Output of a DFT surrogate for possibly hypothetical materials (not first-principles results):

Compound  Symmetry  System  Functional  Vacuum work function [eV]
Cu7Al(22-1)  C2/m  -  ML-DFT-r2SCAN  4.84
BaRu2Sb2(001)  I4/mmm  -  ML-r²SCAN+rVV10  1.54
Sr3Al2TiO9(01-12)  P-3m1  -  ML-DFT-r2SCAN  5.85
Sr20Ag33(11-2)  C2/m  -  ML-r²SCAN+rVV10  2.86
Co2AlSi(211)  Fm-3m  -  ML-DFT-r2SCAN  4.52
WRuOs  Cmcm  (010) surface  ML-DFT-r2SCAN  4.86
Ca2Ni2Ga(123)  Immm  -  ML-DFT-r2SCAN  3.19
CoGaAl2(112)  Cm  -  ML-DFT-PBEsol  4.44